{"formula": "YMn2GaC", "sg": "Cmcm, #63", "xc": "ML-DFT-r2SCAN", "C12 [GPa]": 53}
{"formula": "Ti3V3CrIn2O18", "sg": "P312, #149", "xc": "ML-r2SCAN+U", "C12 [GPa]": 138}
{"formula": "Li4Bi3", "sg": "I4/mmm, #139", "xc": "ML-DFT-r2SCAN", "C12 [GPa]": 30}
{"formula": "NaGa5Se4S4", "sg": "P-42m, #111", "xc": "ML-DFT-r2SCAN", "C12 [GPa]": 31}
{"formula": "CrPbO4", "sg": "C2/m, #12", "xc": "ML-r2SCAN+U", "C12 [GPa]": 27}
{"formula": "Na2PtO3", "sg": "Fddd, #70", "xc": "ML-DFT-r2SCAN", "C12 [GPa]": 72}
{"formula": "tellurium disulfide", "sg": "C2, #5", "xc": "ML-r2SCAN+rVV10 and r2SCAN", "C12 [GPa]": 8}
{"formula": "Cd2TiO4", "sg": "P-43m, #215", "xc": "ML-r2SCAN+U", "C12 [GPa]": 104}
{"formula": "Ba2Ag6ZnGe", "sg": "R-3m, #166", "xc": "ML-DFT-r2SCAN", "C12 [GPa]": 39}
{"formula": "Ba2Lu6Nb4Pd3O24", "sg": "Cmce, #64", "xc": "ML-DFT-r2SCAN", "C12 [GPa]": 100}
{"formula": "lanthanum monosilicide", "sg": "Cmcm, #63", "xc": "ML-DFT-r2SCAN", "C12 [GPa]": 40}
{"formula": "Cu3PdGe4", "sg": "Pm, #6", "xc": "ML-DFT-r2SCAN", "C12 [GPa]": 98}
{"formula": "Cu4ZnAl", "sg": "C2/m, #12", "xc": "ML-DFT-r2SCAN", "C12 [GPa]": 139}
{"formula": "Nb30Al3Cr2Sb2Au3", "sg": "Pm, #6", "xc": "ML-DFT-r2SCAN", "C12 [GPa]": 122}
{"formula": "ZrAgMg11", "sg": "C2/m, #12", "xc": "ML-DFT-r2SCAN", "C12 [GPa]": 26}
{"formula": "CaTi2GeIrPd3", "sg": "P63mc, #186", "xc": "ML-DFT-r2SCAN", "C12 [GPa]": 122}
{"formula": "MgCdGe2As4", "sg": "I-4, #82", "xc": "ML-r2SCAN+rVV10 and r2SCAN", "C12 [GPa]": 47}
{"formula": "Zr4BiSb", "sg": "I4mm, #107", "xc": "ML-DFT-r2SCAN", "C12 [GPa]": 104}
{"formula": "AgCrTiS4", "sg": "I212121, #24", "xc": "ML-DFT-r2SCAN", "C12 [GPa]": 59}
{"formula": "In3Bi2", "sg": "P-3m1", "xc": "ML-r2SCAN+rVV10", "C12 [GPa]": 34}
{"formula": "MoRu3Al2", "sg": "P4/mmm, #123", "xc": "ML-DFT-r2SCAN", "C12 [GPa]": 173}
{"formula": "Mg3WO6", "sg": "P21/c, #14", "xc": "ML-DFT-r2SCAN", "C12 [GPa]": 101}
{"formula": "CaMg6Si5Ir11", "sg": "Cmmm, #65", "xc": "ML-DFT-r2SCAN", "C12 [GPa]": 116}
{"formula": "PbP3S6", "sg": "P63/mcm, #193", "xc": "ML-DFT-r2SCAN", "C12 [GPa]": 20}